Estimated by a model fitted to DFT

We ran ML-estimated HSE06 on a Hf–Cu defect pair (Hf_i–Cu_i) in baddeleyite-type hafnia and found that its binding energy E_b for Cu_i[1+] + Hf_i[4+] -> (Cu_i-Hf_i)[5+] (energy cost of separating the pair) is -0.3 eV.